Machine-learning estimates, not calculations

Within ML-predicted r2SCAN+rVV10, a film of SmRh(110) (Pm-3m) on Os(0001) (P6₃/mmc) is found to have a separation work of 3.84 J m-2.
a Pb(001) coating on MoSi₂(101) was studied in ML-predicted r2SCAN+rVV10 (remark: this method has passed no lab check, and failed one on pairs that react), where its ideal work of separation (W_sep) equals 1.43 J m-2.
Within ML-predicted r2SCAN+rVV10, a film of ZnAl₂O₄(110) (Fd-3m) on CsCl(110) (Pm-3m) is found to have a separation work of 0.6 J m-2.
a film of Sn₂S₃(101) (Pnma) on CuInS₂(110) (I-42d) was studied in ML-predicted r2SCAN+rVV10, where its separation work equals 0.39 J m-2.
Within ML-predicted r2SCAN+rVV10, a film of BaSnO₃(110) (Pm-3m) on CuAlTe₂(110) (I-42d) is found to have a separation work of 1.51 J m-2.
Within ML-predicted r2SCAN+rVV10, a film of Sc₂C(0001) (P-3m1) on CuAl₂(110) (I4/mcm) is found to have a separation work of 2.78 J m-2.
a film of SiC(110) (F-43m) on MgTe(10-10) (P6₃mc) was studied in ML-predicted r2SCAN+rVV10, where its separation work equals 1.11 J m-2.
Within ML-predicted r2SCAN+rVV10, a film of LuIr₂(111) (Fd-3m) on TaSi₂(10-11) (P6₄22) is found to have a separation work of 4.45 J m-2.